Task: estimate the ML-r²SCAN result for orthorhombic Na3BeGaSi2O8 (space group P21212) (T/K = 300).
Answer: median heat-carrier lifetime 12.4 ps

Task: estimate the ML-r2SCAN+rVV10 result for monoclinic Rb2Ge2S5 (space group C2/c) (T/K = 300).
Answer: median heat-carrier lifetime 7.9 ps

Task: estimate the ML-r2SCAN+rVV10 result for Ca3AsCl3 (space group Pm-3m) (at 300 K).
Answer: median heat-carrier lifetime 4.5 ps

Task: estimate the ML-r²SCAN result for monoclinic CaMg3(P2O7)2 (space group P21/c) (T/K = 300).
Answer: median heat-carrier lifetime 5.9 ps

Task: estimate the ML-r²SCAN result for orthorhombic Ca2CdP2 (space group Cmc21) (T/K = 300).
Answer: median heat-carrier lifetime 13.9 ps

Q: What does ML-r²SCAN give for tetragonal KCuVO4 (space group I-4) (T/K = 300)?
A: The median heat-carrier lifetime is 3.27 ps.

Task: estimate the ML-r2SCAN+U result for orthorhombic MnP2O5 (space group Cmcm) (T/K = 300).
Answer: median heat-carrier lifetime 3.56 ps

Task: estimate the ML-r2SCAN+U result for ZnNiIn4O8 (space group R3m) (at 300 K).
Answer: median heat-carrier lifetime 28.4 ps

Task: estimate the ML-r²SCAN result for orthorhombic Ba2Y3Si3O12F (space group C2221) (T/K = 300).
Answer: median heat-carrier lifetime 8.5 ps

Q: What does ML-r²SCAN give for Ga3AlSb4 (space group P-43m) (at 300 K)?
A: The median heat-carrier lifetime is 230 ps.

Q: What does ML-r2SCAN+rVV10 give for orthorhombic YInIBr5 (space group Pna21) (T/K = 300)?
A: The median heat-carrier lifetime is 6.5 ps.

Q: What does ML-r2SCAN+rVV10 give for monoclinic K2Ba8Ni3Se10S2 (space group C2) (T/K = 300)?
A: The median heat-carrier lifetime is 8.5 ps.

Task: estimate the ML-r2SCAN+rVV10 result for rhombohedral Y2SeS2 (space group R-3m) (T/K = 300).
Answer: median heat-carrier lifetime 12.1 ps

Q: What does ML-r²SCAN give for triclinic Hf2Ga3WAuO13 (space group P-1) (T/K = 300)?
A: The median heat-carrier lifetime is 9.7 ps.

Q: What does ML-r²SCAN give for rhombohedral Ca4Ti2SiB2O13 (space group R-3) (T/K = 300)?
A: The median heat-carrier lifetime is 2.56 ps.

Q: What does ML-r2SCAN+U give for cubic perovskite TlCoF3 (T/K = 300)?
A: The median heat-carrier lifetime is 2.39 ps.

Q: What does ML-r²SCAN give for monoclinic GdCaO4 (space group P21/c) (T/K = 300)?
A: The median heat-carrier lifetime is 5.8 ps.

Q: What does ML-r²SCAN give for monoclinic RaLa2Eu2MoO10 (space group P2/c) (T/K = 300)?
A: The median heat-carrier lifetime is 9.9 ps.

Task: estimate the ML-r²SCAN result for ZnIn2SiN4 (space group P-1) (at 300 K).
Answer: median heat-carrier lifetime 75 ps

Task: estimate the ML-r²SCAN result for BiTiTaO6 (space group I-4) (at 300 K).
Answer: median heat-carrier lifetime 2.04 ps

Q: What does ML-r2SCAN+rVV10 give for Cs5NaErAm2I9Cl6 (space group R-3c) (at 300 K)?
A: The median heat-carrier lifetime is 6.6 ps.

Task: estimate the ML-r²SCAN result for rhombohedral AlSi2P (space group R3m) (T/K = 300).
Answer: median heat-carrier lifetime 49 ps

Q: What does ML-r²SCAN give for K2NaRhH6 (space group P-3m1) (at 300 K)?
A: The median heat-carrier lifetime is 8.0 ps.

Task: estimate the ML-r2SCAN+rVV10 result for monoclinic Y3In2F15 (space group C2/m) (T/K = 300).
Answer: median heat-carrier lifetime 3.71 ps